{"compound": "TiGe2O6", "space_group": "C2/c", "system": "Fe on Ti's site", "method": "ML-HSE06 hybrid DFT", "remark": "further charges may be stable", "transition level above valence band (0/-1) [eV]": 1.66}